Surrogate-model predictions

With ML-estimated r2SCAN+rVV10, we obtain for R-3m PtCoO2(11-20) on Cmc21 Ag2GeS3(100) (remark: this method failed a lab check: work of separation) an interfacial work of separation of 1.08 J/m^2.
With ML-estimated r2SCAN+rVV10, we obtain for BaSiO3(001) on a TaVO5(101) substrate an interfacial work of separation of 0.44 J/m^2.
With ML-estimated r2SCAN+rVV10, we obtain for P63/mmc AuSn(0001) on P4/mmm PdHg(101) an interfacial work of separation of 1.83 J/m^2.
With ML-estimated r2SCAN+rVV10, we obtain for R32 Ni3S2(01-12) on Pnnm InS(100) (remark: this method failed a lab check: work of separation) an interfacial work of separation of 0.9 J/m^2.